Surrogate-model predictions

ML-predicted HSE06 gives the first-neighbour pair formed by a vacancy on the O sublattice and the Be-on-Y substitution in bixbyite Y2O3 (remark: shallow levels aren't counted) an energy of the 0/-1 transition above the valence band top of 4.75 eV.

ML-predicted HSE06 gives interstitial Fe next to interstitial vanadium (V, which isn't a vacancy) in ZnTe (F-43m) (remark: shallow levels aren't counted) a (0/+) level relative to the valence band maximum of 1.76 eV.

ML-predicted HSE06 gives the C_O-V_In pair in bixbyite In2O3 a defect-pair binding energy for C_O(+5) + v_In(0) → C_O–v_In(+5) of 5.61 eV.

estimated HSE06 predicts that the 1NN complex of substitutional S on the N site with Na on the Ga sublattice in wurtzite GaN (remark: shallow levels aren't counted) has a ε(0/-1) referenced to the valence band edge of 0.76 eV.

ML-HSE06 predicts that the first-neighbour pair formed by Y substituting for Ga and a single C atom replacing O in monoclinic Ga2O3 has a binding energy of the pair in charge state +4 of -0.44 eV.

ML-estimated HSE06 predicts that the Ta_Zn-H_i pair in InGaZnO4 (P2/m) (an ordered alloy) has a complex binding energy with E_F at mid-gap of -0.78 eV.

estimated HSE06 gives a nearest-neighbor pair of a V_N vacancy and a Lu atom occupying a B site in cubic BN a binding energy at E_F = the conduction band's bottom of 4.23 eV.

ML-estimated HSE06 gives Hf in place of one Al atom paired with Na at an Al site in corundum (Al2O3) a reaction energy gain for Hf_Al(+1) + Na_Al(-1) → Hf_Al–Na_Al(0) of 0.93 eV.

ML-HSE06 gives the Si vacancy immediately neighbouring an extra C atom between lattice sites in diamond cubic Si (Fd-3m) a neutral-state association energy of 3.23 eV.

ML-estimated HSE06 predicts that a single S atom replacing O paired with the Mn_Hf substitutional defect at nearest-neighbour distance in Hf0.5Zr0.5O2 in hafnia's polar orthorhombic form, with Hf and Zr in alternate (001) planes has a binding energy associated with Mn_Hf(+1) + S_O(+6) → Mn_Hf–S_O(+7) of 1.19 eV.

ML-estimated HSE06 gives Ga on Al's site next to Ta on Al's site in zinc-blende AlAs (F-43m) a binding energy when E_F lies at mid-gap of 0.05 eV.

ML-predicted HSE06 predicts that Ag on Mg's site next to Na on Mg's site in MgO (Fm-3m) has an energy gain upon Ag_Mg(0) + Na_Mg(-1) → Ag_Mg–Na_Mg(-1) of 0.1 eV.